Estimated by a model fitted to DFT

## platinum digermanide (110) grown on copper aluminum ditelluride (110)
ML-predicted r²SCAN+rVV10 results
remark: this method failed a lab check: work of separation
work of separation per unit area: 0.7 J/m^2

## I4/mcm Ir3Si(101) on P-6m2 MoC(10-10)
ML-predicted r²SCAN+rVV10 results
work of separation per unit area: 4.3 J/m^2